Approximate values: calculated results with some random noise added.

For a system consisting of WSeTe/MgAl2Se4 bilayer, the approximate r²SCAN+rVV10 with HSE06 band edges conduction band offset E_c(WSeTe) − E_c(MgAl2Se4) is about 0.34 eV.
As for a defect pair of zinc on the gallium site and sulfur on the nitrogen site in wurtzite gallium mononitride, the binding energy E_b for neutral defects (positive means attraction) with approximate hybrid DFT (HSE06) comes out at about 3.60 eV.
If you need the shift of the VBO and CBO (In0.5Al0.5As − In0.5Ga0.5As) for the In0.5Al0.5As/In0.5Ga0.5As(001) heterojunction with an interfacial Sb_As defect (1.44 × 10¹⁴ atoms per square centimeter), approximate DFT (r2SCAN) gives 0.02 eV.
The value we adopt for the approximate hybrid DFT (HSE06) binding energy E_b for E_F = E_v + E_g/2 (positive means attraction) of a defect pair of nitrogen at a substitutional site and bismuth at a substitutional site in diamond-cubic germanium (Fd-3m) is 1.10 eV.
The approximate DFT (r2SCAN) data give the valence band offset E_v(Ge) − E_v(Si) for the Ge/Si(001) heterojunction as 0.90 eV.
The approximate HSE06 + SOC value of the valence band offset E_v(GaAs0.4375P0.5625) − E_v(GaP) for the GaP0.5625As0.4375–GaP heterointerface, strained to GaP (001) is 0.49 eV.
For chlorine interstitial migration in tin(IV) oxide (P42/mnm, rutile, q = +1), approximate DFT (r2SCAN) gives the upper bound for the barrier height of long-range 3-D migration as 0.89 eV.
For a defect pair of the boron vacancy and carbon on the arsenic site in cubic boron monoarsenide (F-43m), the (-/2-) charge transition level below the CBM expected from approximate hybrid DFT (HSE06) is about 1.19 eV.
Within the approximate r²SCAN+rVV10 approximation, the work of interfacial separation for I-42m Ag2ZnSnS4(001) on P4/nmm WO3(001) takes the value about 0.53 J m⁻².
What does approximate hybrid DFT (HSE06) give for the binding energy E_b for (C_O–C_O)^6+ from C_O^3+ + C_O^3+ (positive means attraction) of a defect pair of carbon on the oxygen site and carbon on the oxygen site in monoclinic hafnium(IV) oxide (P21/c) (remark: C_O–C_O(+6) may not be converged; a level of C_O–C_O may be missing)? 2.5 eV.
For the palladium–vacancy pair moving on the iridium sublattice in iridium (Fm-3m, fcc), the activation energy for diffusion (E_a) at the approximate DFT (r2SCAN) level of theory is 4.7 eV.
Checked the approximate dielectric-dependent hybrid + SOC conduction band offset E_c(PbSnO3) − E_c(BaZr0.75Sn0.25O3) for the BaSn0.25Zr0.75O3–PbSnO3 heterointerface, strained to BaZr0.75Sn0.25O3 (001) (remark: this method failed a lab check: barrier for electrons) and got about -2.0 eV.
When a TaAs2(20-1) [C2/m] contact on Sr2Sn(001) [Pnma] (remark: this method failed a lab check: a barrier's change between two metals on one substrate) is treated with approximate r²SCAN+rVV10 with HSE06 band edges, the Φ_Bp is -0.2 eV.
